Surrogate-model predictions

## monoclinic HfO2 (P21/c), W on Hf's site next to W on Hf's site
ML-HSE06 results
remark: shallow levels aren't counted
(3-/2-) triple acceptor level above the valence band: 5.51 eV